Estimates, from a fitted model

Columns: ML-estimated enthalpy of formation [eV per atom]; ML-estimated Debye temperature θ_D [kelvin]; ML-estimated shear modulus [GPa]; ML-estimated atomic volume Ω [Å³/atom]; ML-estimated Young's modulus [GPa]
Li₆Br₃As: -1.33, 287, 17, 20.7, 41
Cs₃P: -0.39, 108, 5.2, 43.2, 14
Li₄SnO₄: -2.15, 559, 51, 10.34, 130
Nb₃Y: 0.00, 214, 27, 20.6, 72
CoAs2.336B0.584: -0.23, 382, 76, 14.80, 180
EuH10O9S: -1.45, 335, 14, 9.53, 36
NdGeBS₅: -1.13, 308, 26, 20.7, 67
monoclinic MoPb₂S₅ (C2/m, no. 12): -0.52, 170, 13, 24.5, 32